Machine-learning estimates, not calculations

- monoclinic Nb2Se(001)/rhombohedral MgAl2Se4(0001) interface: ML-predicted r2SCAN+rVV10 (remark: this method failed a lab check: work of separation) work of separation per unit area 0.36 J m⁻²
- hexagonal YCu5(11-21)/hexagonal MnTe(10-12) interface: ML-predicted r2SCAN+rVV10 (remark: this method failed a lab check: work of separation) work of separation per unit area 1.67 J m⁻²